Surrogate-model predictions

crystal	method	remark	work of separation [J/m²]
film of Mo₂GaC(0001) on HfMo₂(111)	ML-estimated r²SCAN+rVV10	-	6.32
film of LaPb₃(100) on BaNb₇O₉(001)	ML-estimated r²SCAN+rVV10	-	1.17
film of Zn(0001) on Pd₇Se₂(001)	ML-estimated r²SCAN+rVV10	-	2.45
film of AlNbO₄(201̄) on ZnAs(001)	ML-estimated r²SCAN+rVV10	-	0.35
Pbcn W2C(010) on P-3m1 Ti2O(01-11)	ML-estimated r²SCAN+rVV10	-	4.31
film of MgPd(110) on TiRu(110)	ML-estimated r²SCAN+rVV10	-	4.02
film of LuPd(110) on W₅Si₃(100)	ML-estimated r²SCAN+rVV10	-	2.44
film of LaBi(100) on PrN(100)	ML-estimated r²SCAN+rVV10	this method failed a lab check: work of separation	0.79
Sc(0001) bonded to LiGaO₂(100)	ML-estimated r²SCAN+rVV10	this method failed a lab check: a work of adhesion's change between two substrates	2.96
film of HgPo(110) on NdAlO₃(101̄4)	ML-estimated r²SCAN+rVV10	this method failed a lab check: work of separation	0.75
film of SrPd₅(0001) on Mg(0001)	ML-estimated r²SCAN+rVV10	-	3.83
film of Gd₂BiO₂(101) on V(110)	ML-estimated r²SCAN+rVV10	-	2.66
Fm-3m HfO2(111) on P63/mmc CaIn2P2(0001)	ML-estimated r²SCAN+rVV10	-	0.87
film of Cu(110) on NiF₂(110)	ML-estimated r²SCAN+rVV10	this method failed a lab check: work of separation	0.99
film of NbSb₂(201̄) on Fe₃Al(100)	ML-estimated r²SCAN+rVV10	-	2.56
film of Co₂Si(001) on Ru(101̄0)	ML-estimated r²SCAN+rVV10	-	4.72
film of Ta₅B₆(010) on LiCl(100)	ML-estimated r²SCAN+rVV10	this method failed a lab check: work of separation	0.32
film of Ti₂AlN(101̄0) on Nb₂B₃(010)	ML-estimated r²SCAN+rVV10	-	3.38
film of CoAl(111) on Bi₄O₇(010)	ML-estimated r²SCAN+rVV10	this method failed a lab check: work of separation	2.45
film of TiAlN₂(001) [rock salt (100)] on LaS(100)	ML-estimated r²SCAN+rVV10	-	1.04
film of LuRh₂(110) on Ta₆S(101̄)	ML-estimated r²SCAN+rVV10	-	4.55
film of IrGe(101) on Ru₄Si₃(001)	ML-estimated r²SCAN+rVV10	-	3.36
Al(111) bonded to HfC(001)	ML-estimated r²SCAN+rVV10	this method has passed no lab check, and failed one on pairs that react	2.33
film of Ta₂C(011̄1) on Ba₂ZrO₄(001)	ML-estimated r²SCAN+rVV10	this method failed a lab check: work of separation	1.13